YPt2Sn2 (space group P4/nmm, tetragonal) by ML-r²SCAN -> formation enthalpy -0.84 eV atom⁻¹
InAl7N8 (space group Cm, monoclinic), missing N atom by ML-r2SCAN with HSE06 band edges (remark: further charges may be stable) -> E(0/1−) - E_VBM 4.27 eV
LaNGa3 (space group I4mm, tetragonal) by ML-r²SCAN -> modulus of elasticity in shear 49 GPa
Ba4GeSe3S9 (space group P2_1/m, monoclinic), temperature: 300 by ML-r²SCAN -> average lattice thermal conductivity κ_L at 300 K without isotope scattering (Boltzmann transport equation, r2SCAN) 0.73 W m⁻¹ K⁻¹